Estimates, from a fitted model

Columns: ML-estimated compression modulus [GPa]; ML-estimated formation enthalpy [eV/atom]; ML-estimated highest phonon frequency [meV]; ML-estimated Young's modulus [GPa]; ML-estimated Debye temperature [K]
Pr2CoPd3O6F8: 95 -2.18 86 92 310
P21/m Ta0.02Ti0.98Te3: 40.6 -0.63 32 47.8 180
In2O5Ti: 174 -2.42 97 196 480
Fe0.85Co1.15SiO4: 140 -2.16 120 147 520
Mn7PrSe12: 55 -0.84 30 64 240
FeO6RuSr2: 153 -2.26 91 177 430
In3Ge2Se2O5: 62 -1.42 89 67 250
Ta2Ni4O9: 189 -2.11 100 218 490
R-3m Re0.32Mo0.68B2: 316 -0.45 110 536 720
Mg3S: 50 -0.73 38 62 400
KAs6: 18.1 -0.14 36 27.9 180
Ba0.87Eu0.13: 9.5 -0.04 12 13.3 110
LaAl0.14Ni4.86: 137 -0.27 38 162 370
Nb2Nd4S11: 78 -1.85 50 96 310
Al0.3Ga0.7PO4: 38.8 -2.63 150 68 430
P63/mmc Ti3Si0.2Ge0.8C2: 182 -0.91 84 318 730
P21/c FeVS: 138 -0.70 51 224 510
Be3Al1.9Cr0.1Si6O18: 172 -3.16 150 205 800
P63mc Be0.4Zn0.6O: 164 -2.32 100 186 590
P2S2O11: 34.4 -1.81 180 67 450
AgRu(MoO4)2: 109 -1.55 110 95 340
ordered In2ZnTe2.4Se1.6: 34.5 -0.56 26 46.2 190
AgB3Te5: 40.4 0.05 80 56 200
Fd-3m AgCdF7Zn2: 84 -2.30 65 69 300
ErSrH5: 57 -0.62 180 95 390
OsF4: 28.2 -1.68 86 43.3 220
Ni3Tl: 140 0.07 31 128 250
DyPd2Si2: 142 -0.94 54 151 330
K4SrH2Pb2O6: 24.0 -1.61 210 34.6 210
CoK2As2: 26.1 -0.46 42 34.4 200
Pt2Ru5: 299 -0.01 30 408 450
Mn0.344Ca0.516Te: 36.5 -1.20 26 48.1 200